# Learned estimates of DFT results for real and hypothetical materials (not first-principles results)

[ML-r2SCAN with HSE06 band edges] bismuth niobium oxide (Bi7Nb3O18) (P1), Ti_Nb defect, defect formation energy minimized over growth conditions (remark: further charges may be stable): energy of defect formation with the Fermi level at the gap centre = -0.5 eV
[ML-r2SCAN+rVV10 with HSE06 band edges] K3NbSe4 (Pnma), interstitial H, in the growth that favours it most (remark: further charges may be stable): energy of defect formation with the Fermi level at the gap centre = 1.7 eV
[ML-r2SCAN with HSE06 band edges] BaBeSiSe4 (Ama2), Se vacancy, in the growth that favours it most (remark: further charges may be stable): energy of defect formation with the Fermi level at the gap centre = 1.9 eV
[ML-r2SCAN with HSE06 band edges] ordered In0.5Al0.5P (I-42d), V_Al defect, defect formation energy minimized over growth conditions (remark: further charges may be stable): energy of defect formation with the Fermi level at the gap centre = 3.1 eV
[ML-r2SCAN with HSE06 band edges] BeAg4HgGe2S8 (Pmn21), S on Hg's site, in the growth that favours it most (remark: further charges may be stable): energy of defect formation with the Fermi level at the gap centre = 1.3 eV
[an ML model of the study of a defect (r2SCAN, against HSE06's band edges)] ordered Hf0.75Ti0.25O2 (Cmmm), V_O defect (remark: further charges may be stable): defect formation energy E_f (EF at midgap, most favorable chemical potentials) = -0.7 eV
[ML-r2SCAN with HSE06 band edges] SnMg2SiP4 (I-4), Rh_Mg defect, defect formation energy minimized over growth conditions (remark: further charges may be stable): energy of defect formation with the Fermi level at the gap centre = 2.5 eV
[ML-r2SCAN+rVV10 with HSE06 band edges] Ca2Li2SiTe (P2_1/c), Te_Si defect, defect formation energy minimized over growth conditions (remark: further charges may be stable): energy of defect formation with the Fermi level at the gap centre = 0.8 eV
[an ML model of the study of a defect (r2SCAN, against HSE06's band edges)] SnO2 (P42/mnm), interstitial S (remark: further charges may be stable): defect formation energy E_f (EF at midgap, most favorable chemical potentials) = 3.1 eV
[ML-r2SCAN+rVV10 with HSE06 band edges] potassium titanium ruthenium sulfide (K12Ti11RuS30) (P1), Ru_K defect, defect formation energy minimized over growth conditions (remark: further charges may be stable): energy of defect formation with the Fermi level at the gap centre = 1.9 eV
[an ML model of the study of a defect (r2SCAN, against HSE06's band edges, with one trapped carrier's self-interaction removed)] ordered Sr0.25Ca0.75O (Pm-3m), H_i defect (remark: further charges may be stable): defect formation energy E_f (EF at midgap, most favorable chemical potentials) = 1.4 eV
[ML-r2SCAN+rVV10 with HSE06 band edges] copper aluminum tin phosphide (CuAl2Sn2P5) (C2), V_P defect, defect formation energy minimized over growth conditions (remark: further charges may be stable): energy of defect formation with the Fermi level at the gap centre = 1.8 eV
[ML-r2SCAN+rVV10 with HSE06 band edges] TiP2Se6 (Fdd2), Se_i defect, defect formation energy minimized over growth conditions (remark: further charges may be stable): energy of defect formation with the Fermi level at the gap centre = 0.9 eV
[ML-r2SCAN with HSE06 band edges] Ca3GeS (P6_522), V_Ge defect, defect formation energy minimized over growth conditions (remark: further charges may be stable): energy of defect formation with the Fermi level at the gap centre = 0.9 eV
[an ML model of the study of a defect (r2SCAN, against HSE06's band edges)] barium hexatitanate (P-1), Nb_Ti defect (remark: further charges may be stable): defect formation energy E_f (EF at midgap, most favorable chemical potentials) = -0.8 eV
[an ML model of the study of a defect (r2SCAN, against HSE06's band edges)] Na3Ca3AlP4 (P63mc), Ag on Al's site (remark: further charges may be stable): defect formation energy E_f (EF at midgap, most favorable chemical potentials) = 1.1 eV
[an ML model of the study of a defect (r2SCAN, against HSE06's band edges)] Ag6SiO8S (I4_1/amd), H_i defect (remark: further charges may be stable): defect formation energy E_f (EF at midgap, most favorable chemical potentials) = 1.1 eV
[ML-r2SCAN with HSE06 band edges] PbTeF6 (P2_1/c), V_Te defect, defect formation energy minimized over growth conditions (remark: further charges may be stable): energy of defect formation with the Fermi level at the gap centre = 1.9 eV
[ML-r2SCAN with HSE06 band edges] ZnCu2SiTe3S (Cm), Fe_Cu defect, defect formation energy minimized over growth conditions (remark: further charges may be stable): energy of defect formation with the Fermi level at the gap centre = 1.1 eV
[an ML model of the study of a defect (r2SCAN, against HSE06's band edges)] Ba3Mn3O7 (Cc), interstitial H (remark: further charges may be stable): defect formation energy E_f (EF at midgap, most favorable chemical potentials) = 0.7 eV
[an ML model of the study of a defect (r2SCAN, against HSE06's band edges)] barium scandium niobium oxide (Ba2ScNbO6) (Fm-3m), Nd_Ba defect (remark: further charges may be stable): defect formation energy E_f (EF at midgap, most favorable chemical potentials) = -1.1 eV
[ML-r2SCAN+rVV10 with HSE06 band edges] ZrCdAg2SeS3 (P2_1), V_Se defect, defect formation energy minimized over growth conditions (remark: further charges may be stable): energy of defect formation with the Fermi level at the gap centre = 2.3 eV
[ML-r2SCAN+rVV10 with HSE06 band edges] HgMgSeS (C2/m), V_Hg defect, defect formation energy minimized over growth conditions (remark: further charges may be stable): energy of defect formation with the Fermi level at the gap centre = 1.6 eV
[ML-r2SCAN+rVV10 with HSE06 band edges] HgSb2Te4 (R3m), Hg_i defect, defect formation energy minimized over growth conditions (remark: further charges may be stable): energy of defect formation with the Fermi level at the gap centre = 1.2 eV